Machine-learning estimates, not calculations

surrogate HSE06 predicts that a complex of an In substitutional on C and a S substitutional on Si in 4H-SiC (remark: shallow levels aren't counted) has a (+1/0) CTL above the VBM of 2.5 eV.